These calculated values have been blurred a little, so none is exact.

When C on O's site in monoclinic ZrO2 (P21/c) (remark: the host may rearrange around C_O(+4)) is treated with approximate r2SCAN, the transition level above valence band (+4/+3) is about 1.81 eV.
Going by approximate HSE06, the transition level above valence band (0/-1) for the B-Mg pair (B(N)–Mg(B)) in h-BN should be about 2.9 eV.
We consider a F-on-O substitution (F(O)) in ordered Hf₀.₅Zr₀.₅O₂ (Pc, no. 7, ordered alloy structure), for which the approximate PBE0 transition level above valence band (+1/0) is 5.48 eV.
The entry for P on Si's site next to interstitial H in Si2N2O (Cmc21) (remark: P_Si–H_i(+2) is lower with its parts further apart) records the approximate HSE06 transition level above valence band (+2/0) as about 2.4 eV.
The approximate HSE06 number for the transition level above valence band (-1/-2) of the Ge-Mg pair (Ge(Si)–Mg(Si)) in β-N₄Si₃ (remark: Ge_Si–Mg_Si(-2) is lower with its parts further apart) is about 1.6 eV.
